{"compound": "Ni3Cu2", "space_group": "C2/m", "method": "ML-r2SCAN", "shear modulus [GPa]": 78}
{"compound": "rhombohedral LiAl₂TaO₆", "space_group": "No. 146", "method": "ML-r2SCAN", "shear modulus [GPa]": 114}
{"compound": "rhombohedral TiCO₃", "space_group": "No. 167", "method": "ML-r2SCAN+U", "shear modulus [GPa]": 73}
{"compound": "rhombohedral Ca₃TeO₆", "space_group": "No. 167", "method": "ML-r2SCAN", "shear modulus [GPa]": 57}
{"compound": "rhombohedral V₂O₃(SeO₄)₂", "space_group": "No. 166", "method": "ML-r2SCAN+rVV10", "shear modulus [GPa]": 32.7}
{"compound": "hexagonal Eu₆Zr₂PaTl₄", "space_group": "No. 191", "method": "ML-r2SCAN+rVV10", "shear modulus [GPa]": 23.8}
{"compound": "rhombohedral In₃MnO₆", "space_group": "No. 148", "method": "ML-r2SCAN", "shear modulus [GPa]": 62}
{"compound": "triclinic La₃ZrZnCu₁₃Pt₆", "space_group": "No. 1", "method": "ML-r2SCAN", "shear modulus [GPa]": 41.6}
{"compound": "Ho5AsS5", "space_group": "C2/m", "method": "ML-r2SCAN", "shear modulus [GPa]": 52}
{"compound": "tetragonal LuAg₈Zn₁₆Ga₇S₃₂", "space_group": "No. 121", "method": "ML-r2SCAN", "shear modulus [GPa]": 26.1}
{"compound": "monoclinic ScOF", "space_group": "No. 14", "method": "ML-r2SCAN", "shear modulus [GPa]": 62}
{"compound": "BaSrHN", "space_group": "Cmce", "method": "ML-r2SCAN", "shear modulus [GPa]": 20.5}
{"compound": "rhombohedral LaZn₃Tc₃Ni₁₃", "space_group": "No. 146", "method": "ML-r2SCAN", "shear modulus [GPa]": 69}
{"compound": "hexagonal Zr₃Ni₂MgZn₃", "space_group": "No. 189", "method": "ML-r2SCAN", "shear modulus [GPa]": 49}
{"compound": "cubic NaTc₃As₂", "space_group": "No. 204", "method": "ML-r2SCAN", "shear modulus [GPa]": 28.2}
{"compound": "orthorhombic MgZn₂Se₃", "space_group": "No. 65", "method": "ML-r2SCAN", "shear modulus [GPa]": 24.7}